Estimated by a model fitted to DFT

| Crystal | Symmetry | Case | Functional | Remark | Result |
|---|---|---|---|---|---|
| alpha-Al2O3 | R-3c | substitutional As on the Al site adjacent to one O atom in an interstitial position | ML-HSE06 | - | binding energy when E_F lies at the conduction band's bottom -0.32 eV |
| HfO2 | Pca21 | interstitial Cr beside the Hf vacancy | estimated HSE06 | shallow levels aren't counted | transition level above valence band (0/-1) 1.98 eV |
| silicon | - | extra Cr atom between lattice sites adjacent to Co at an interstitial site | ML-HSE06 | shallow levels aren't counted | +1/0 ionization level above the VBM 1.14 eV |
| zinc-blende InP | F-43m | N replacing a P atom paired with an In vacancy | ML-HSE06 | shallow levels aren't counted | transition level above valence band (-2/-3) 0.99 eV |
| monoclinic ZrO2 | - | Mo on Zr's site next to interstitial H | estimated HSE06 | - | binding energy in the neutral charge state 1.18 eV |
| wurtzite ZnO | - | extra, interstitial Zn atom beside a Fe_Zn substitution | ML-HSE06 | - | binding energy of the pair in charge state +3 -0.67 eV |
| GaAs | F-43m | Br hopping via vacancies, zinc-blende, on As's site, paired with a vacancy of As, charge -1 | ML-estimated HSE06 | - | migration enthalpy 2.61 eV |
| zinc-blende SiC | - | O on C's site next to Sb on C's site | surrogate HSE06 | - | binding energy of the neutral pair 1.25 eV |
| bulk 2H-WS2 | - | Ba_W-Cl_S pair | surrogate HSE06 | - | binding energy (positive if they attract) (Ba_W(-2) + Cl_S(+1) → Ba_W–Cl_S(-1)) 1.6 eV |
| anatase TiO2 | I41/amd | complex of the Mg_Ti substitutional defect and one Ni atom in place of a host Ti atom at nearest-neighbour separation | estimated HSE06 | - | binding energy of the complex formed via Mg_Ti(-2) + Ni_Ti(-2) → Mg_Ti–Ni_Ti(-4) -0.3 eV |
| 2H-AlN | - | As on N's site next to Re on Al's site | ML-predicted HSE06 | - | binding energy (positive if they attract) (between neutral defects) 0.84 eV |
| wurtzite GaN | - | Cd on Ga's site next to Hf on Ga's site | ML-HSE06 | shallow levels aren't counted | +1/0 charge-state transition energy above the VBM 0.07 eV |
| bixbyite Y2O3 | - | nearest-neighbour configuration of substitutional Sn on the Y site and substitutional Lu on the Y site | surrogate HSE06 | - | binding energy (attraction positive) for Lu_Y(0) + Sn_Y(-2) → Lu_Y–Sn_Y(-2) 0.08 eV |
| rutile SnO2 | P42/mnm | extra Co atom between lattice sites next to interstitial Li | ML-estimated HSE06 | - | binding energy (positive if they attract) (between neutral defects) -0.21 eV |
| diamond | - | Si on C's site next to interstitial Na | ML-predicted HSE06 | - | binding energy associated with Si_C(0) + Na_i(+1) → Si_C–Na_i(+1) -0.18 eV |